Estimates, from a fitted model

Columns: ML-estimated energy gap [eV]; ML-estimated Debye temperature [K]; ML-estimated enthalpy of formation [eV/atom]
Tl$_3$Ca$_{0.75}$Ba$_{0.25}$Ag$_7$S$_6$ (C2/m) 1.5 152 -0.45
Nd$_2$O$_{2.8}$N$_{0.2}$ 4.2 364 -3.58
Ca$_{0.4}$Sr$_{0.6}$CdZnN$_2$ 1.5 393 -0.42
Li0.93Zn0.05Ge1.95Ga0.07N3 3.8 630 -0.50
YCsTe$_2$ 2.5 174 -1.63
PrLaTeSeO 1.8 214 -2.70
Na$_{0.05}$Li$_{0.95}$InSe$_2$ 2.7 218 -0.98
Cu$_2$Sn$_{0.94}$Ge$_{0.06}$S$_4$ 0.9 275 -0.41
AgSb(IO3)2 2.7 232 -0.78
NaRb(TeS$_4$)$_2$ 2.1 180 -0.41
Ag2ZrS3 1.5 199 -0.94
Ag$_3$Mn$_2$TaO$_6$ 2.5 288 -1.71
Cs2Cd0.5Hg5.5S7 1.7 149 -0.56
K$_2$Se$_2$W$_2$S$_{11}$ 1.9 182 -0.61
Ga$_{0.575}$Cu$_{0.5664}$Ag$_{0.0236}$Ge$_{0.42}$S$_2$ 2.4 323 -0.65
SrZnSeO 3.1 286 -2.03
CrV$_4$O$_8$ 0.71 588 -2.55
Ba$_3$GeS$_{4.9}$Se$_{0.1}$ 2.9 234 -1.85
Sr$_{0.7}$Ba$_{0.3}$Te 3.3 193 -1.98
LiAlS$_2$ 4.8 420 -1.50
Ag$_2$IrO$_3$ 0.59 225 -0.53
Ag$_{0.75}$Li$_{0.25}$AsS$_2$ 2.1 208 -0.29
Si$_3$P$_4$ 1.3 494 -0.23
CdAg$_2$Sn$_{0.45}$Ge$_{0.55}$S$_4$ 2.0 218 -0.43